Estimated by a model fitted to DFT

## monoclinic HfO2, As-for-Hf substitution next to an interstitial H atom
estimated HSE06 hybrid DFT results
remark: shallow levels aren't counted
trap level E_t − E_v (-2/0): 4.17 eV